These calculated values have been blurred a little, so none is exact.

Applied to a CF/MoTe2 heterobilayer, approximate r2SCAN+rVV10 with HSE06 band edges gives the Ec(top layer) - Ec(bottom layer) as about -0.4 eV.
If you need the Ec(top layer) - Ec(bottom layer) for a GaTe/PbI2 heterobilayer, approximate r2SCAN+rVV10 with HSE06 band edges gives about 0.9 eV.
Within approximate r2SCAN+rVV10 with HSE06 band edges, the Ec(top layer) - Ec(bottom layer) for a GaSe/ZnPS3 heterobilayer comes to about -0.01 eV.
Approximate r2SCAN+rVV10 with HSE06 band edges predicts the Ec(top layer) - Ec(bottom layer) for a WSeTe/PtSe2 heterobilayer to be about 0.84 eV.
Going by approximate r2SCAN+rVV10 with HSE06 band edges, the Ec(top layer) - Ec(bottom layer) for a SnSe/BiOI heterobilayer (remark: unreliable, as it has next to no gap) should be 2.1 eV.
This section concerns a ZrSe2/MoSeTe heterobilayer (remark: unreliable, as it has next to no gap), whose Ec(top layer) - Ec(bottom layer) in approximate r2SCAN+rVV10 with HSE06 band edges is about -1.6 eV.
